Estimates from a network trained on simulations for possibly hypothetical materials.

| Crystal | Symmetry | Method | Imaginary part of the interband dielectric function at 0.75 eV |
|---|---|---|---|
| Ba6CoAlIn | P312 | ML-r2SCAN meta-GGA | 31.8 |
| NaNi34Zn23GaGe5 | No. 38 | ML-r2SCAN meta-GGA | 54 |
| Gd3K2RhGa3 | No. 189 | ML-r2SCAN meta-GGA | 33.4 |
| Sr2Al4InBiSb2 | No. 99 | ML-r²SCAN+rVV10 | 11.1 |
| ScZnSb | P3m1 | ML-r²SCAN+rVV10 | 22.2 |
| SrNi2P2 | No. 139 | ML-r2SCAN meta-GGA | 23.3 |
| Y2Pd4AlSn3 | No. 115 | ML-r2SCAN meta-GGA | 35.5 |
| La2Pd4Al3Pb | No. 115 | ML-r2SCAN meta-GGA | 53 |
| La4IrCuZn2 | No. 123 | ML-r²SCAN+rVV10 | 47.5 |
| SrAl6Sb4 | No. 187 | ML-r2SCAN meta-GGA | 22.4 |
| Mg4Sr5Bi | No. 123 | ML-r2SCAN meta-GGA | 29.9 |
| Mn2AgSi3 | No. 8 | ML-r2SCAN meta-GGA | 32.5 |
| PtTi3Te8 | No. 12 | ML-r²SCAN+rVV10 | 22.2 |
| Sr4La2ZnAg9Sn2 | No. 164 | ML-r2SCAN meta-GGA | 44.0 |
| Pt6AuSb | No. 123 | ML-r2SCAN meta-GGA | 52 |
| Ni4Rh2Zn | C2/m | ML-r2SCAN meta-GGA | 77 |